# Approximate values from a learned model for real and hypothetical materials (not first-principles results)

| Formula | Symmetry | Case | Method | Remark | Charge-state transition level (0/1-) referenced to the VBM [eV] |
|---|---|---|---|---|---|
| copper aluminum oxide | P6_3/mmc, no. 194 | Cr(Cu) center | ML-HSE06 | further charges may be stable | 3.24 |
| Sr3TiSi2O9 | P21/c | O vacancy | ML-DD-RSH-CAM | further charges may be stable | 6.44 |
| titanium nitride bromide | P4/nmm, no. 129 | Ti(i) center | ML-HSE06 | further charges may be stable | 1.68 |
| BaVO3Br | Pnma, no. 62 | C(Br) center | ML-HSE06 | further charges may be stable | 2.65 |